# Learned estimates of DFT results for materials that may not exist (not first-principles results)

According to ML-DFT-r2SCAN, CuSc2GaO5 in P21 has a valence-band hole effective mass of 5.0 m_0.
According to ML-DFT-r2SCAN, the rubidium potassium gallium hydride RbKGa₂H₈ in R3̄ has a valence-band hole effective mass of 3.8 m_0.
At the ML-r2SCAN+rVV10 level, BiCd₃S₃Sb₃Te₆ in Cm shows a valence-band hole effective mass of 0.32 m_0.
At the ML-r2SCAN+rVV10 level, the barium cadmium manganese sulfide BaCdMnS₃ in P1 shows a valence-band hole effective mass of 3.7 m_0.
At the ML-r2SCAN+rVV10 level, AsBPbSe₄ in P2₁ shows a valence-band hole effective mass of 1.15 m_0.
At the ML-r2SCAN+rVV10 level, Tl6W2TeO18 in P42/mnm shows a valence-band hole effective mass of 2.99 m_0.
At the ML-r2SCAN+U level, the lithium chromium titanium oxide LiCrTi₂O₆ in P1̄ shows a valence-band hole effective mass of 13.1 m_0.
According to ML-DFT-r2SCAN, the magnesium lead oxide MgPbO₃ in R3c has a valence-band hole effective mass of 3.03 m_0.
According to ML-DFT-r2SCAN, C₁₄H₂₀O₄ in P1̄ has a valence-band hole effective mass of 8.3 m_0.
At the ML-DFT-r2SCAN level, the rubidium platinum oxide Rb₄PtO₄ in P1̄ shows a valence-band hole effective mass of 15.3 m_0.
According to ML-r2SCAN+rVV10, Br₄CsPdSe₂ in C2/m has a valence-band hole effective mass of 2.55 m_0.
At the ML-DFT-r2SCAN level, CeBiHf10O24 in P1 shows a valence-band hole effective mass of 10.3 m_0.
At the ML-r2SCAN+rVV10 level, Cl₄H₄HfS₄Zr₃ in P1 shows a valence-band hole effective mass of 1.22 m_0.
According to ML-DFT-r2SCAN, H₂O₆RhSc in P1̄ has a valence-band hole effective mass of 2.93 m_0.
According to ML-DFT-r2SCAN, the rubidium vanadium molybdenum oxide RbVMoO₆ in Cm has a valence-band hole effective mass of 5.3 m_0.
According to ML-DFT-r2SCAN, Mg15Te4Se11 in P3m1 has a valence-band hole effective mass of 1.05 m_0.
At the ML-DFT-r2SCAN level, Sm(HCO2)3 in Pmn21 shows a valence-band hole effective mass of 3.17 m_0.
At the ML-DFT-r2SCAN level, Rb10Y3F19 in I4/mmm shows a valence-band hole effective mass of 9.7 m_0.
At the ML-r2SCAN+U+rVV10 level, Rb3Tl3CaCl8 in R-3c shows a valence-band hole effective mass of 3.7 m_0.
At the ML-r2SCAN+rVV10 level, the calcium aluminum chloride CaAl₂Cl₈ in P2/c shows a valence-band hole effective mass of 7.7 m_0.
At the ML-r2SCAN+rVV10 level, the beryllium zinc selenide BeZnSe₂ in Pmc2₁ shows a valence-band hole effective mass of 0.66 m_0.
At the ML-DFT-r2SCAN level, AlBiGeO₁₁W₂ in C2/c shows a valence-band hole effective mass of 1.74 m_0.
According to ML-DFT-r2SCAN, La₃O₁₂P₅ in I4̄3m has a valence-band hole effective mass of 7.8 m_0.
According to ML-HSE06 with spin-orbit coupling where it matters, averaged at 300 K, over all directions, the cadmium zinc telluride CdZn₃Te₄ in P4̄3m has a ⟨mh*⟩ (HSE06) of 0.49 m_0.